Rough figures, taken from calculations and perturbed at random

When the Ta$_\text{Hf}$–In$_\text{Hf}$ pair in baddeleyite-type HfO$_{2}$ is calculated with approximate HSE, the double acceptor level (−/2−) above E$_{v}$ is 5.3 eV.
When the P$_\text{Si}$–B$_\text{C}$ pair in 3C-SiC is calculated with approximate HSE, the donor level (+/0) above E$_{v}$ is 0.34 eV.
We ran approximate HSE on the H$_\text{i}$–Zr$_\text{Al}$ pair in wurtzite AlN (space group P6$_{3}$mc, #186) and found that its transition level (2+/0) below E$_{c}$ is 2.58 eV.